MoFe₂O₆ (Cc, monoclinic)
functional: ML-r2SCAN+U shifted to the HSE06 gap
optical anisotropy Δn in the long-wavelength limit: 0.109

silver selenite (P2₁/c, monoclinic)
functional: ML-r2SCAN shifted to the HSE06 gap
optical anisotropy Δn in the long-wavelength limit: 0.068